Provenance: each value below was estimated by a machine-learned model emulating the named method, and none was calculated or measured. Some random noise has been added.

The ML-HSE06 value of the neutral binding energy (referenced to the two isolated neutral defects, positive if pairing is favoured) for an extra vanadium atom between lattice sites and the Se-on-N substitution side by side in wurtzite GaN is 0.2 eV.
Going by ML-HSE06, the binding energy (energy released when two neutral defects form a neutral pair) for Mo substituting for Si and Mo substituting for Si side by side in Si should be 1.3 eV.
In this work, the work of separation for the In(101)/NiSi2(110) (fluorite structure) boundary decorated with 5.9 atoms/nm² of Cl (remark: not checked against measurements) at the ML-r2SCAN level is 0.5 J/m².
The neutral-pair binding energy (positive when the pair is more stable than its separate neutral parts) obtained with ML-HSE06 for a complex of the B_i defect and a single vanadium interstitial at nearest-neighbour separation in Si (Fd-3m) is 2.0 eV.
What does ML-HSE06 give for the complex binding energy (sum of the two neutral formation energies minus that of the neutral pair) of zircon, ZrSiO4 containing Pt at an interstitial site and one W atom in place of a host Zr atom as nearest neighbours? about 4.5 eV.
The short answer is that the ML-r2SCAN work of separation (relaxed separated slabs minus the joined interface, per unit area, with the impurity on its preferred side) for LiTaO3(10-10) (lithium niobate structure) covered first with 1.3e15 S atoms per square centimetre and then with Pt(001) (remark: not checked against measurements) is 0.1 J/m2.
Result for Au(111) deposited over a sheet density of 1.2e15 O atoms per cm² on CoSi(110) (FeSi structure) (remark: not checked against measurements), ML-r2SCAN level, interfacial work of separation: 0.2 J/m².
Method: ML-HSE06; property: defect-pair binding energy; structure: an extra W atom between lattice sites and an interstitial Mn atom in adjacent positions in the Ge (Fd-3m) lattice (remark: all defects neutral); value: 1.63 eV.
For the pair binding strength (energy by which the neutral pair lies below its separate neutral constituents) of P occupying one O site in the first coordination shell of As on the La sublattice in hexagonal La2O3, ML-HSE06 yields 3.8 eV.
When an interface between ScGa2 and SiGe(001) containing the Li interstitial (remark: an idealized interface) is treated with ML-r2SCAN, the minimum segregation energy (interface minus semiconductor interior, at the most favourable site) is -0.91 eV.
The table lists the ML-r2SCAN interfacial segregation energy for the Co interstitial located at the Ge(001)/Sn (white tin) boundary (remark: an idealized interface) as about -2.2 eV.
